ML estimates for real and hypothetical materials (not first-principles results).

compound; method; remark; W_sep [J m-2]
P63/mmc Re(10-10) on P21/c Pb2O3(10-1), fit 2; ML-r²SCAN+rVV10; this method failed a lab check; 3.6
Ba₄Ta₂O₉(0001)/SrTiO₃(100); ML-r²SCAN+rVV10; this method failed a lab check; 0.9
P-62m Pt2Ge(10-10) on P63/mmc MoS2(0001); ML-r²SCAN+rVV10; this method failed a lab check; 0.8
Pr₂O₂S(0001)/BaTe₂(100); ML-r²SCAN+rVV10; this method failed a lab check; 0.5
F-43m SiC(111)B on Pnma MoO3(100); ML-r²SCAN+rVV10; this method failed a lab check; 1.6
LaSeF(0001)/BaZnO₂(01-12); ML-r²SCAN+rVV10; this method failed a lab check; 1.5
Ag₃PS₄(010)/TbMg(110); ML-r²SCAN+rVV10; this method failed a lab check; 2.6
P63/mmc Ta2GaC(0001) on R-3m B6P(0001), fit 2; ML-r²SCAN+rVV10; this method failed a lab check; 5.4
TiGa₃(001)/PbTe(100); ML-r²SCAN+rVV10; this method failed a lab check; 1.2
Pd(111)/Fe₃Al₂Si₄(010), coincidence cell 2; ML-r²SCAN+rVV10; this method failed a lab check; 4.5
KYS₂(10-14)/BiPO₄(10-10); ML-r²SCAN+rVV10; this method failed a lab check; 0.6
BaTe(100)/BaMg₂As₂(0001); ML-r²SCAN+rVV10; this method failed a lab check; 0.6
rhombohedral Ga₂O₃(0001)/AlAsO₄(0001); ML-r²SCAN+rVV10; this method failed a lab check; 2.2
HfB₂(0001)/Pd₃Sn(111); ML-r²SCAN+rVV10; this method failed a lab check; 4.4
SrSe(100)/La₂Si₂O₇(011); ML-r²SCAN+rVV10; this method failed a lab check; 0.7
BaGeF₆(10-10)/CaMoO₄(001); ML-r²SCAN+rVV10; this method failed a lab check; 0.6
BaI₂(001)/ScCl₃(0001); ML-r²SCAN+rVV10; this method failed a lab check; 0.2
Fd-3m MgCu2(111) on I41/a BaAu2O4(100); ML-r²SCAN+rVV10; this method failed a lab check; 4.6
PaIr₃(100)/TaB₂(10-11); ML-r²SCAN+rVV10; this method failed a lab check; 4.9
P63/mmc GaS(0001) on R3m Sb2TeSe2(0001); ML-r²SCAN+rVV10; this method failed a lab check; 0.2
BaF₂(111)/Co₂B(110); ML-r²SCAN+rVV10; this method failed a lab check; 1.0
SiTe₂(0001)/Bi₂Te₂Se(0001); ML-r²SCAN+rVV10; this method failed a lab check; 0.3
Ag₃Sn(100)/InF₃(0001); ML-r²SCAN+rVV10; this method failed a lab check; 0.7
Hf₃AlN(010)/ScPd₃(110); ML-r²SCAN+rVV10; this method failed a lab check; 4.9